La₃Pt₄Sn₄ [#71] / ML-DFT-r2SCAN / Debye velocity 1.75 km/s
Nb₃Ag₅ [#65] / ML-DFT-r2SCAN / Debye velocity 2.30 km/s
In₂Ga₃Sn [#15] / ML-DFT-r2SCAN / Debye velocity 1.37 km/s
ZnTa₄N₃ [#194] / ML-DFT-r2SCAN / Debye velocity 3.57 km/s
VCrPt₆ [#123] / ML-DFT-r2SCAN / Debye velocity 2.71 km/s
Fr₂Nb₃RhO₁₁ [#8] / ML-DFT-r2SCAN / Debye velocity 3.25 km/s
Hf₃Ti [#194] / ML-DFT-r2SCAN / Debye velocity 2.51 km/s
Be₃Ce₂(CO₃)₅F₂ [#12] / ML-r2SCAN+U / Debye velocity 3.92 km/s